Estimated by a model fitted to DFT

ML-estimated HSE06 run on Hf0.5Zr0.5O2 in hafnia's polar orthorhombic form, with Hf and Zr in alternate (001) planes, Si on the Zr site beside Al in place of one Zr atom finished: binding energy (positive if they attract) (Al_Zr(+1) + Si_Zr(+1) → Al_Zr–Si_Zr(+2)) = 0.64 eV
ML-HSE06 run on 4H-SiC, Cl on C's site next to F on C's site finished: binding energy of the complex formed via Cl_C(-1) + F_C(+1) → Cl_C–F_C(0) = 1.86 eV
ML-estimated HSE06 run on Cu2O in Pn-3m, interstitial F and a single Li interstitial on neighbouring sites finished: E_B (neutral) = 2.43 eV
surrogate HSE06 run on BN in F-43m, V_N-F_i pair finished: binding energy at E_F = the valence band's top = 3.12 eV